Estimates, from a fitted model

# ML-estimated high-frequency dielectric constant
ClI₁₈Pt₃Rb₇ is 5.1
MgAlCoF7 is 1.93
ClGeO₃Rh is 4.60
GeO₆SeSr is 3.17
MnSb₁.₅₄Se₄Y₀.₄₆ is 13.2
LaNb0.8Co0.2O3 is 6.4
Ba₂.₉₇Sr₀.₀₃Nb₂ZnO₉ is 4.60
tin bismuth oxide (Sn₇BiO₁₂) is 4.91